| Formula | Space group | Case | Theory | Remark | Result |
|---|---|---|---|---|---|
| AgBr (111) [Fm-3m]/InSe (0001) [P6<sub>3</sub>/mmc] stack | - | - | ML-r2SCAN+rVV10 with HSE06 band edges | - | valence offset (film less substrate) 0.19 eV |
| Na<sub>2</sub>O (111) with a Ta (110) overlayer | - | - | ML-r2SCAN+rVV10 with HSE06 band edges | - | electron barrier 2.33 eV |
| copper indium oxide Cu<sub>2</sub>InO<sub>4</sub> | Imma | - | ML-HSE06 hybrid DFT | - | predicted band gap 1.39 eV |
| Zr<sub>10</sub>Te<sub>6</sub>Se<sub>15</sub>S<sub>9</sub> | Pmn2<sub>1</sub> | - | ML-r2SCAN meta-GGA | - | predicted band gap 0.25 eV |
| rubidium zinc neodymium fluoride RbZnNdF<sub>6</sub> | P4<sub>2</sub> | - | ML-r2SCAN meta-GGA | - | formation energy -3.50 eV/atom |
| a-Al<sub>0.7</sub>Si<sub>0.3</sub>O<sub>1.65</sub>/1L-WS<sub>2</sub> gate stack | - | - | ML-r2SCAN with hybrid band edges | a learned potential made the glass; this method failed a lab check | electron barrier 1.96 eV |
| β-Ga2O3/β-Al0.75In0.5Ga0.75O3 on β-Al1.5Ga0.5O3(010) | - | - | an ML model of a dielectric-dependent hybrid with spin–orbit coupling | this method failed a lab check | hole barrier from the first layer into the second -0.13 eV |
| NaSr<sub>2</sub>AlC<sub>4</sub>N<sub>8</sub> | I-42m | - | ML-r2SCANh | - | formation energy -0.77 eV/atom |
| Ca5LaMg6 | Immm | - | ML-r2SCAN meta-GGA | - | plasma frequency 3.38 eV |
| BaSnF₆ | #166 | (0001) surface | ML-r2SCAN meta-GGA | - | surface energy 0.36 J/m2 |
| LaAlO<sub>3</sub> (10−14) with a Pt (001) overlayer | - | - | ML-r2SCAN+rVV10 with HSE06 band edges | - | electron barrier 2.37 eV |
| sodium aluminum oxide NaAlO<sub>2</sub> | R-3m | (10-14) surface plane | ML-r2SCAN meta-GGA | - | ionization energy 5.21 eV |
| junction between CdSe and Cd<sub>0.5625</sub>Hg<sub>0.4375</sub>Se, strained to ZnTe (110) | - | - | ML-HSE06 with spin–orbit coupling | this method failed a lab check | hole barrier from the first layer into the second -0.27 eV |
| ZrRb<sub>2</sub>TeO<sub>6</sub> | Fm-3m | - | ML-r2SCAN meta-GGA | - | bulk modulus 166 GPa |
| Y<sub>2</sub>Mg<sub>6</sub>B<sub>37</sub>HC<sub>6</sub> | P-3m1 | - | ML-TASK | - | predicted band gap 0.96 eV |
| AlAs0.3125P0.6875/Al0.75Ga0.25P on AlP(001) | - | - | ML-HSE06 with spin–orbit coupling | this method failed a lab check | hole barrier from the first layer into the second 0.12 eV |
| a-Se-Ge-As (35 at.% Ge and 12 at.% As, balance Se) | - | - | ML-r2SCAN with HSE06's shift | a learned potential made the glass; this method failed a lab check | predicted Tauc gap 1.22 eV |
| BiGaO<sub>3</sub> (001) [Pcca]/GeAsSe (001) [Pnna] stack | - | - | ML-r2SCAN+rVV10 with HSE06 band edges | - | valence offset (film less substrate) -0.86 eV |
| Zn2CrIr3 | Cmc21 | - | ML-r2SCAN meta-GGA | without LO-TO splitting | highest zone-center phonon frequency 284 cm-1 |
| NdPS | Pnma | interstitial Mg | ML-r2SCAN with HSE06 band edges | further charges may be stable; 4f levels left out | transition level above valence band (+1/0) 0.76 eV |
| Ca4Sb2O | I4/mmm | La on Ca's site, in the growth that favours it most | ML-r2SCAN+rVV10 with HSE06 band edges | further charges may be stable | formation energy with Fermi level in mid gap -0.26 eV |
| cadmium chromium sulfide CdCr<sub>9</sub>S<sub>16</sub> | P-3m1 | (0001) surface plane | ML-r2SCAN meta-GGA | - | work function 5.45 eV |
| Pt | Fm-3m | dilute Ta solute | ML-r2SCAN meta-GGA | - | heat of solution from its element -3.84 eV |
| Mn in Al at 750 K | - | - | ML-r2SCAN meta-GGA | - | free energy of segregation to grain boundaries -0.09 eV |
| gold gallium oxide AuGaO<sub>2</sub> | R-3m | - | ML-r2SCAN meta-GGA | - | hole mass 0.56 m_e |
| tin niobium fluoride SnNb<sub>2</sub>F<sub>11</sub> | Ibam | - | ML-HSE06 hybrid DFT | - | predicted band gap 0.04 eV |
| sodium hafnium fluoride Na<sub>2</sub>HfF<sub>6</sub> | P-62m | - | ML-r2SCAN meta-GGA | - | hole mass 7.2 m_e |
| In0.375Al0.625P0.9375Sb0.0625/ZnSe0.25Te0.75 on Al0.3125Ga0.6875Sb(001) | - | - | ML-HSE06 with spin–orbit coupling | this method failed a lab check | hole barrier from the first layer into the second -0.02 eV |
| scandium rhodium boride Sc<sub>3</sub>Rh<sub>5</sub>B<sub>2</sub> | P4/mbm | - | ML-r2SCAN+rVV10 | - | predicted band gap 0.00 eV |
| Ta<sub>3</sub>N<sub>5</sub> (001) [Cmcm]/MnF<sub>2</sub> (100) [P4<sub>2</sub>/mnm] stack | - | - | ML-r2SCAN+rVV10 with HSE06 band edges | - | valence offset (film less substrate) 0.91 eV |
| BaGa4Te7 | Pmn21 | - | ML-r2SCAN meta-GGA | - | electronic permittivity by r2SCAN 8.3 |
| Ta<sub>3</sub>SiN<sub>4</sub> | Pm-3m | - | ML-r2SCAN, quasi-harmonic to first order | - | mean linear thermal expansion at 300 K by r2SCAN 11.3 10⁻⁶/K |